ML-r2SCAN shifted to the HSE06 gap predicts that Cs3NaF4 (Pmn21) has an onset of direct absorption at 10 per μm of 8.35 eV. ML-r2SCAN gives Ti2V2Mo (C2/m, monoclinic) a lowest plasma frequency of 3.00 eV. ML-r2SCAN+rVV10 gives K2MnAs2S6 (P-3, trigonal) (300 K) a lattice thermal conductivity (c) of 0.56 W/(m K). ML-r2SCAN predicts that Na2Ag(CO3)2 (P21/c, monoclinic) has a density of 3.41 g/cm³. ML-r2SCAN gives YZrNb2Bi4 (I4132, cubic) a resistivity times mean free path of 34.3 ×10⁻¹⁶ Ω m². ML-r2SCAN predicts that TiV2Ga4 (I4/mmm, tetragonal) has a vibrational free energy (100 K) of 33.7 meV/atom. ML-r2SCAN predicts that HfTa5N4 (C2/m, monoclinic) has a resistivity times mean free path of 16.6 ×10⁻¹⁶ Ω m². ML-r2SCAN+U predicts that PdVF6 (P-1, triclinic) has a highest longitudinal phonon frequency at gamma of 692 cm-1. ML-r2SCAN gives TiV3Cr2Si4 (P21/m, monoclinic) a Young's modulus of 294 GPa. ML-r2SCAN predicts that Cd4CoO5 (C2/m, monoclinic) has an elastic constant (C44) of 56.2 GPa. ML-r2SCAN predicts that Ti4IrAg3 (P4/mmm, tetragonal) has an elastic constant (C12) of 74 GPa. ML-r2SCAN gives TiNiRhO (Pmmm, orthorhombic) an absorption of a small sphere in water (400 to 700 nm) of 10.8 μm²/μm³.